crystal & method & remark & ideal work of separation [J m⁻²] \\
\hline
RbAu(110) (Pm-3m)/Cu(111) (Fm-3m) interface, fit 4 & ML-r2SCAN+rVV10 & this method failed a lab check & 1.4 \\